Rough figures, taken from calculations and perturbed at random

cubic Y2O3, Al_Y-N_O complex by approximate hybrid DFT (HSE06) => (0/-1) thermodynamic transition level above the valence band edge 2.97 eV